Estimated by a model fitted to DFT

ML-r2SCAN+rVV10 run on film of cubic VN(100) on orthorhombic LaOS(201) (remark: this method failed a lab check: work of separation) finished: work of separation = 1.05 J/m²
ML-r2SCAN+rVV10 run on film of orthorhombic SrSn(010) on orthorhombic Pt3Ge2(100) finished: work of separation = 1.99 J/m²
ML-r2SCAN+rVV10 run on P63/mcm Ti5Si3(0001) on R-3m Bi2Te2Se(0001) (remark: this method failed a lab check: work of separation) finished: work of separation = 1.94 J/m²
ML-r2SCAN+rVV10 run on Pb(111) on Mo5Si3(101) (W5Si3 structure) (remark: this method has passed no lab check, and failed one on pairs that react) finished: work of separation = 1.9 J/m²